The following values are all machine-learning estimates of the named functional's results, rather than calculations or measurements. Some random noise has been added.

As for the interface between Au(001) and IrO2(100) (rutile type) containing aluminum at 9.4 atoms per nm² (remark: this method has passed no lab check, and failed one on pairs that react), the work of adhesion (energy per area to part the interface into relaxed surfaces, leaving the impurity where the energy is lower) with ML-r2SCAN+rVV10 comes out at 2.66 J/m².
Note that the ML-HSE binding energy for neutral pair from neutral constituents (positive if bound) for a defect pair of a substitutional Cl atom and an interstitial vanadium atom in Si-I is 2.1 eV.
Checked the ML-r²SCAN interfacial segregation energy (energy at the preferred interface site, taking the semiconductor interior as zero) for a substitutional indium atom where TiGe2 (C54) meets Si(111) (remark: an idealized interface) and got -1.9 eV.
Our ML-HSE estimate of the binding energy (positive if they attract) (between neutral defects) for the complex formed by S at a substitutional site and S at a substitutional site in diamond-cubic Ge (Fd3̄m, No. 227) is about 2.0 eV.
This section concerns the Li_i defect in the interfacial region of TiAl2/Si(100) (remark: an idealized interface), whose segregation energy (final minus initial energy as the dopant leaves the semiconductor interior for the best interface site) in ML-r²SCAN is -0.9 eV.
The ML-r²SCAN result for the interfacial dopant segregation energy of selenium occupying one Si site at the buried interface of amorphous Ta0.9Nb0.1O2.5-covered Si(100) (remark: an idealized interface; a learned potential made the glass) is -1.3 eV.
For Ag(001) in contact with SrMoO3(110) (cubic perovskite type) across an interface containing 5.3e14 boron atoms per square centimetre (remark: this method has passed no lab check, and failed one on pairs that react), ML-r2SCAN+rVV10 gives the relaxed separation energy per unit area as 1.5 J/m².
The ML-HSE binding energy (positive if they attract) (between neutral defects) for S on Si's site next to S on Si's site in zinc-blende SiGe (F-43m, an ordered alloy) is about 0.8 eV.
Here the E_b for neutral pair from neutral constituents (positive means attraction) for the F_i–P_Ca complex in cubic CaF2 is given by ML-HSE as about 6.73 eV.
The ML-r²SCAN prediction for the work of separation (relaxed separated slabs minus the joined interface, per unit area, with the impurity on its preferred side) of the Al3Sc(111)/MgF2(110) (rutile type) junction incorporating 5.9 magnesium atoms per square nanometre (remark: not checked against measurements) is 0.6 J/m².
If you need the relaxed adhesion energy (work per area to split the interface, minimized over which surface keeps the impurity) for RuO2(110) (rutile type) covered first with silicon impurities at 7.7e14 cm⁻² and then with Ni(111) (remark: this method has passed no lab check, and failed one on pairs that react), ML-r2SCAN+rVV10 gives 3.2 J/m².
For a system consisting of a hydrogen–niobium defect pair (H_S–Nb_W) in 2H-tungsten disulfide, the ML-HSE pair binding energy for neutral defects (isolated defects minus complex) is 1.2 eV.
For the interface between Cd(0001) and B-terminated Mo2B(001) (CuAl2 type) containing carbon impurities at 1.1e15 cm⁻² (remark: not checked against measurements), ML-r²SCAN gives the relaxed interfacial work of separation as 0.42 J/m².
We consider Mg-site Cr neighboring a N interstitial defect in rock-salt magnesium oxide, for which the ML-HSE binding energy (positive if they attract) (between neutral defects) is about 5.4 eV.
Evaluating the dopant segregation energy (positive if the dopant prefers the semiconductor interior to every interface site) for an interstitial nitrogen atom sitting between the Re film and the SiGe(110) surface (remark: an idealized interface) with ML-r²SCAN gives -2.02 eV.
Turning to the Ni–N complex (Ni_i–N_i) in zinc-blende SiGe (F-43m, no. 216, ordered mixed crystal), the ML-HSE E_bind (positive means attraction) for neutral pair from neutral constituents amounts to 1.80 eV.
When a phosphorus-for-scandium substitution paired with an aluminum-for-scandium substitution in cubic scandium oxide is treated with ML-HSE, the pair binding energy (neutral pair from neutral constituents, positive means attraction) is 0.40 eV.
